Estimated by a model fitted to DFT

Formula & Theory & Remark & Work of separation [J/m²] \\
\hline
Li(110) deposited on PdCoO$_{2}$(01$\bar{1}$2) & ML-estimated r²SCAN+rVV10 & this method has passed no lab check, and failed one on pairs that react & 2.59 \\